Approximate values from a learned model for possibly hypothetical materials (not first-principles results).

Calculations on Cu$_3$Al(001) [Pmmn] on a Si(100) [Fd-3m] substrate, fit 4 with ML-r²SCAN+rVV10 (remark: this method failed a lab check) yield an ideal work of separation (W$_{sep}$) of 2.37 J/m².